Estimated by a model fitted to DFT

zinc-blende CdTe (space group F-43m), Ag on Cd's site next to As on Te's site by ML-HSE06 (remark: shallow levels aren't counted) => transition level above valence band (-1/-2) 0.69 eV
bixbyite In2O3, Ca occupying one In site in the first coordination shell of an interstitial H atom by ML-estimated HSE06 => equilibrium binding energy at mid-gap 0.74 eV
C, Re on the C site paired with a C vacancy in charge state -1, diamond-cubic by ML-r2SCAN => kinetic barrier to long-range diffusion 7.88 eV
CaF2, Pd on interstitial sites, q = 0, fluorite-type by ML-predicted r2SCAN => migration energy 0.8 eV
zinc-blende GaAs, carbon replacing a gallium atom paired with a P_As substitution by surrogate HSE06 => binding energy (positive if they attract) (C_Ga(+1) + P_As(0) → C_Ga–P_As(+1)) 0.11 eV
rock-salt TiN, Re_N–V_N complex by ML-estimated r2SCAN => rate-limiting migration barrier 3.86 eV
c-Si, 1NN complex of N at a site normally held by Si with a single Be interstitial by ML-predicted HSE06 => fixed-charge binding energy for N_Si(0) + Be_i(+1) → N_Si–Be_i(+1) 2.31 eV
wurtzite AlN (space group P63mc), Al on N's site next to Lu on Al's site by ML-HSE06 (remark: shallow levels aren't counted) => E(+4/+3) − E_VBM 1.78 eV
zinc-blende SiGe (space group F-43m), complex of Ag replacing a Si atom and Zr at a Ge site, an ordered alloy by ML-estimated HSE06 => binding energy of the pair in charge state -1 0.54 eV
monoclinic HfO2 (space group P21/c), Mn_Hf-P_O complex by estimated HSE06 => binding energy (positive if they attract) (Mn_Hf(0) + P_O(+3) → Mn_Hf–P_O(+3)) 3.28 eV
wurtzite BeO (space group P63mc), single O vacancy paired with Si substituting for Be at nearest-neighbour distance by surrogate HSE06 => association energy for Si_Be(-2) + v_O(-1) → Si_Be–v_O(-3) 4.43 eV
beta-Ga2O3 (space group C2/m), Mo at a site normally held by Ga adjacent to one I atom in place of a host O atom by estimated HSE06 => binding energy (positive if they attract) (I_O(+1) + Mo_Ga(+1) → I_O–Mo_Ga(+2)) -0.34 eV
α-quartz SiO2, lithium atom at an interstitial site beside potassium replacing a silicon atom by surrogate HSE06 => binding energy of the -2 complex 3.24 eV
cubic Y2O3 (space group Ia-3), interstitial Co next to interstitial N by surrogate HSE06 => complex binding energy, Co_i(+3) + N_i(+2) → Co_i–N_i(+5) -1.6 eV
zircon, ZrSiO4, F_O-Sb_Zr pair by surrogate HSE06 (remark: shallow levels aren't counted) => location of ε(0/-2) above the valence band edge 5.65 eV
α-Al2O3 (space group R-3c), Sn_Al substitution beside scandium substituting for aluminum by ML-predicted HSE06 => binding energy (positive if they attract) (between neutral defects) 0.21 eV
zinc-blende AlAs, diffusing Ar interstitials in the 0 charge state by ML-predicted r2SCAN => migration enthalpy 1.08 eV
zinc-blende ZnS, iron replacing a zinc atom next to niobium in place of one zinc atom by ML-predicted HSE06 => binding energy (positive if they attract) (Fe_Zn(0) + Nb_Zn(-1) → Fe_Zn–Nb_Zn(-1)) 0.25 eV
C-type Sc2O3, nearest-neighbour pair of substitutional C on the Sc site and the F interstitial by ML-estimated HSE06 (remark: shallow levels aren't counted) => ε(0/-2) above the valence band maximum 4.49 eV
3C-SiC, one Sn atom in place of a host C atom directly beside the Li_i defect by ML-estimated HSE06 (remark: shallow levels aren't counted) => transition level above valence band (+2/+1) 0.25 eV
Si2N2O (space group Cmc21), In on Si's site next to N on O's site by ML-HSE06 (remark: shallow levels aren't counted) => E(0/-1) − E_VBM 1.79 eV
wurtzite ZnO (space group P63mc), extra, interstitial lithium atom beside tin in place of one zinc atom by estimated HSE06 => binding energy in the neutral charge state 0.06 eV
Cu2O (space group Pn-3m), interstitial Ca diffusion, cuprite, charge +2 by ML-estimated r2SCAN => activation energy for migration 0.3 eV
litharge-type SnO, extra, interstitial C atom beside the Sn vacancy by ML-predicted HSE06 => complex binding energy for total charge 0 2.92 eV
periclase (MgO), nearest-neighbor pair of Sn in place of one Mg atom and B in place of one Mg atom by ML-estimated HSE06 (remark: shallow levels aren't counted) => ε(-1/-2) − E_V 6.29 eV
beta-Si3N4 (space group P63/m), Ge_Si-Nb_Si pair by estimated HSE06 (remark: shallow levels aren't counted) => transition level above valence band (-2/-3) 5.32 eV
2H-WSe2, Si occupying one W site paired with Sc at a site normally held by W at nearest-neighbour distance by estimated HSE06 (remark: shallow levels aren't counted) => transition level above valence band (+1/0) 0.06 eV
monoclinic ZrO2, Cu replacing a Zr atom paired with substitutional P on the O sublattice by surrogate HSE06 => fixed-charge binding energy for Cu_Zr(-1) + P_O(+5) → Cu_Zr–P_O(+4) 4.69 eV
wurtzite GaN (space group P63mc), complex of substitutional In on the Ga sublattice and a Cu atom at an interstitial site by ML-estimated HSE06 => fixed-charge binding energy (q = -1) 0.18 eV
LiTaO3 (space group R3c), migration of interstitial Au, rhombohedral, charge -1 by ML-predicted HSE06 => hopping barrier for long-range diffusion 1.11 eV
zinc-blende BAs, Ge_B bound to a nearest-neighbour B vacancy [0] by surrogate HSE06 => diffusion barrier 4.01 eV
cubic BN, complex of Mo replacing a B atom and a Ta_B substitution by ML-estimated HSE06 (remark: shallow levels aren't counted) => transition level above valence band (+2/+1) 2.81 eV